Surrogate-model predictions

* β-gallium oxide, substitutional copper on the gallium site neighboring a gallium-site vacancy: ML-predicted HSE06 pair binding energy (positive = bound) for EF at the CBM -1.45 eV